Estimates from a network trained on simulations for possibly hypothetical materials (not first-principles results)

When a B2CoSi(331) slab (Fm-3m) is calculated with ML-r2SCAN, the E_ads of CO (r2SCAN) is -1.25 eV.

We ran ML-r²SCAN+rVV10 on amorphous 81.7WO3·18.3Lu2O3 (remark: a learned potential made the glass) and found that its formation energy relative to the pure elements is -2.64 eV/atom.

When Y2Re3Sn (P63/mmc) is calculated with ML-r2SCAN, the estimated bandgap is 0.00 eV.

We ran ML-PBEsol on a ZrTiCo11(010) slab (Imm2) and found that its work function Φ is 4.51 eV.

We ran ML-r2SCAN on Rb2FeNp3O12 (C2/m) and found that its hole eff. mass is 16.6 m_e.

When the junction between β-(In0.125Ga0.875)2O3 and β-(Al0.625Ga0.375)2O3 on β-AlIn0.5Ga0.5O3(010) is calculated with an ML model of a dielectric-dependent hybrid + SOC (remark: this method failed a lab check), the E_v(β-In0.25Ga1.75O3) - E_v(β-Al1.25Ga0.75O3) is 0.03 eV.

When the Zn(0001)/SrF2(110) interface is calculated with ML-r²SCAN+rVV10 (remark: this method failed a lab check), the W_sep is 0.43 J/m2.

When LiScP (P-62m) is calculated with ML-r2SCAN, the enthalpy of formation is -1.13 eV/atom.

When Mo on V's site in Mg2VN3 (Cmc21) is calculated with ML-HSE06 (remark: further charges may be stable), the transition level ε(+1/0) measured from the VBM is 2.41 eV.

We ran ML-r2SCAN on a pair of Te_La and La_Te antisite defects in La4Y2Te2C3 (C2/m) (charge: 0) and found that its antisite pair formation energy (nearby sites) is 5.29 eV.

We ran an ML model of a dielectric-dependent hybrid + SOC on β-AlGaO3/β-In0.25Ga1.75O3 on β-AlIn0.25Ga0.75O3(−201) (remark: this method failed a lab check) and found that its E_c(β-In0.25Ga1.75O3) - E_c(β-AlGaO3) is -0.90 eV.

When CuSe2P3 (Imm2) is calculated with ML-r2SCAN (remark: without LO-TO splitting), the highest Γ-point phonon frequency is 466 1/cm.

When the junction between β-Ga2O3 and β-(Al0.75In0.25)2O3 on β-Al0.25In0.25Ga1.5O3(010) is calculated with an ML model of a dielectric-dependent hybrid + SOC (remark: this method failed a lab check), the E_v(β-Ga2O3) - E_v(β-Al1.5In0.5O3) is 0.26 eV.

When a Ba4SbSe2(105) slab (I41/amd) is calculated with an ML model of the study of adsorption in HSE06+D4 (starting from r²SCAN+rVV10's structures), the CO adsorption energy (HSE06+D4) is -1.27 eV.

When Na3Ba3Bi2Sb (P-62m) is calculated with ML-HSE06, the estimated bandgap is 1.15 eV.

When interstitial H in Cu6TaNbSe8 (F-43m) is calculated with ML-r²SCAN with HSE06 band edges (remark: further charges may be stable), the transition level ε(0/−1) measured from the VBM is 1.46 eV.